Within ML-r²SCAN+rVV10, non-crystalline Sc₂₃.₉Hf₁₇.₃O₃₅.₉N₂₃ (remark: a learned potential made the glass) is found to have an average cation coordination of 5.67. Within ML-r²SCAN+rVV10, amorphous Hf64Ag31Zr5 oxide (remark: a learned potential made the glass) is found to have an average cation coordination of 6.03. Within ML-r²SCAN+rVV10, amorphous Ge40Te37Ti23 oxide (remark: a learned potential made the glass) is found to have an average cation coordination of 4.37. amorphous Al74Ni20Y6 oxynitride with 47% N was studied in ML-r²SCAN+rVV10 (remark: a learned potential made the glass), where its average cation coordination equals 4.38. Within ML-r²SCAN+rVV10, non-crystalline Ti₂₂.₄Al₁₃.₁O₆₄.₅ (remark: a learned potential made the glass) is found to have an average cation coordination of 5.30. Within ML-r²SCAN+rVV10, non-crystalline Si₂₉.₃Sr₆O₆₄.₇ (remark: a learned potential made the glass) is found to have an average cation coordination of 4.41. Within ML-r²SCAN+rVV10, non-crystalline Al₃₃Ge₅.₈O₆₁.₂ (remark: a learned potential made the glass) is found to have an average cation coordination of 4.67. Within ML-r²SCAN+rVV10, amorphous Hf48Zr39Al13 oxide (remark: a learned potential made the glass) is found to have an average cation coordination of 6.25. amorphous Al58Si42 oxide was studied in ML-r²SCAN+rVV10 (remark: a learned potential made the glass), where its average cation coordination equals 4.25. Within ML-r²SCAN+rVV10, non-crystalline Sn₁₅.₃In₁₁.₆W₆.₃O₆₆.₈ (remark: a learned potential made the glass) is found to have an average cation coordination of 5.71. amorphous Al41Hf37B15Sn7 oxide was studied in ML-r²SCAN+rVV10 (remark: a learned potential made the glass), where its average cation coordination equals 5.21. non-crystalline Zr₂₀.₁Hf₉.₅La₄.₄O₆₅.₉ was studied in ML-r²SCAN+rVV10 (remark: a learned potential made the glass), where its average cation coordination equals 6.58.